Estimates, from a fitted model

ML-estimated mean atomic volume [Å³]
Cu1.83Ni0.17O = 12.5
ErK3Se3O12 = 16.1
YbHg3B2 = 17.3
FeMnAs2SbO7 = 14.1
OV2 = 10.8
Te1.7Pt0.3AuI = 30
Ir3Mn = 13.8
Ti0.3Se0.7BrO = 22
Cu3Lu = 15.4
CeRhGa3 = 18.6
Sn0.09Ge0.91Te = 28
Ag2K2S4Si = 24
C4N2SeTi5 (C2/c) = 11.0
Ba2Cl5Cs (P2_1/c) = 33
Ca4Ge4Na2O17Ti2 = 13.1
AgBr6Mn = 29
Ag3As2GdS8 (C2/c) = 22
Ag2CrF6Na = 13.1
Ba1.8Sr0.2AlIrO6 = 12.9
Ba2CoGeO6 = 14.5
Ca3MgO (Pm-3m) = 25
AsNiZr (F-43m) = 15.3
Ag2P2S7Si = 21
Ir3Pb12I2O12 = 21
ordered Li0.5Na1.5Se = 23
F6SrZr = 16.0
Pt2Se2Tm7 = 24
As2BaCrO7 = 14.0
Ru0.9Ir0.1Se2 = 17.5
Ag18MgS16Zn6 = 20
HO9P3Sr2 = 13.1
F15LaN9Sb3Te15 = 23